The numbers that follow are not calculations or measurements: all are machine-learned estimates of what the specified method would give. Some random noise has been added.

Next is the Nb_Ga substitutional defect and a vacant Ga site in adjacent positions in the zinc-blende GaSb lattice, where ML-estimated HSE06 puts the neutral-state binding energy at 1.1 eV.
For CoAl(110) on TaN(11-20) (ε-TaN structure) with 3/4 ML of Cl trapped beneath the film (remark: not checked against measurements), the interfacial work of separation at the ML-estimated r2SCAN level of theory is 1.15 J/m².
Result for Tl(0001)/Mo2C(110) (ζ-Fe2N structure) with Cl at a coverage of 1/3 ML between film and substrate (remark: not checked against measurements), ML-estimated r2SCAN level, work of adhesion (energy per area to part the interface into relaxed surfaces, leaving the impurity where the energy is lower): about 0.5 J/m2.
Our ML-estimated HSE06 estimate of the neutral binding energy (referenced to the two isolated neutral defects, positive if pairing is favoured) for the centre in crystalline InGaZnO4, with Ga and Zn ordered in rows resulting from the capture of one Ti atom in an interstitial position by an empty Zn lattice site is 8.7 eV.
The binding energy (neutral pair relative to its separate neutral parts, positive if bound) obtained with ML-estimated HSE06 for a vacancy left by a missing Si atom directly beside substitutional F on the Si site in SiGe, ordered as zinc blende (the real alloy is random) is about 1.2 eV.
Property: pairing energy (isolated neutral defects minus neutral pair, positive if bound); system: the nearest-neighbour configuration of In on the Hf sublattice and one Ni atom in an interstitial position in HfO2 (P21/c); ML-estimated HSE06 value: about 4.69 eV.
